# Properties predicted by machine learning for materials that may not exist (not simulated directly)

With ML-DD-r2SCANH with spin-orbit coupling, we obtain for GaBeSSe in R3m, #160 an Eg^dir − Eg (DD-r2SCANH) of 0.684 eV.
With ML-DD-r2SCANH with spin-orbit coupling, we obtain for Ag2HgSnSe4 in I-42m, #121 an Eg^dir − Eg (DD-r2SCANH) of 0.002 eV.
With ML-DD-r2SCANH with spin-orbit coupling, we obtain for LaCuTeSe in P2_1/c, #14 an Eg^dir − Eg (DD-r2SCANH) of 0.003 eV.
Calculations on HoKTeO in P3m1, #156 with ML-DD-r2SCANH (remark: 4f levels left out) yield an Eg^dir − Eg (DD-r2SCANH) of 0.459 eV.
Calculations on Sr4Ga6WO16 in P2_1, #4 with ML-DD-r2SCANH with spin-orbit coupling yield an Eg^dir − Eg (DD-r2SCANH) of 0.009 eV.
Calculations on adamite-type Zn2(PO4)(OH) with ML-DD-r2SCANH with spin-orbit coupling yield an Eg^dir − Eg (DD-r2SCANH) of 0.025 eV.
With ML-DD-r2SCANH with spin-orbit coupling, we obtain for Gd3Dy3MoO12 in R-3c, #167 (remark: 4f levels left out) an Eg^dir − Eg (DD-r2SCANH) of 0.025 eV.
With ML-DD-r2SCANH with spin-orbit coupling, we obtain for Sr2HfSe4 in P21/m an Eg^dir − Eg (DD-r2SCANH) of 0.026 eV.
Calculations on GeTe2O6 in C2/c with ML-DD-r2SCANH with spin-orbit coupling yield an Eg^dir − Eg (DD-r2SCANH) of 0.080 eV.
With ML-DD-r2SCANH, we obtain for Na2CoBiO4 in R3, #146 an Eg^dir − Eg (DD-r2SCANH) of 0.129 eV.
Calculations on ordered Mg0.75Zn0.25Te in P-4m2, #115 with ML-DD-r2SCANH with spin-orbit coupling yield an Eg^dir − Eg (DD-r2SCANH) of 0.004 eV.
With ML-DD-r2SCANH with spin-orbit coupling, we obtain for Cd2ScNbO6 in P1, #1 an Eg^dir − Eg (DD-r2SCANH) of 0.075 eV.
Calculations on DyCu3B5Pb2O14 in P2, #3 with ML-DD-r2SCANH (remark: 4f levels left out) yield an Eg^dir − Eg (DD-r2SCANH) of 0.045 eV.
With ML-DD-r2SCANH with spin-orbit coupling, we obtain for BaZn3CdGe2Sb6 in I-4 an Eg^dir − Eg (DD-r2SCANH) of 0.039 eV.
Calculations on GeV2O6 in Cc, #9 with ML-DD-r2SCANH with spin-orbit coupling yield an Eg^dir − Eg (DD-r2SCANH) of 0.061 eV.
Calculations on PbScF7 in Imma, #74 with ML-DD-r2SCANH with spin-orbit coupling yield an Eg^dir − Eg (DD-r2SCANH) of 0.017 eV.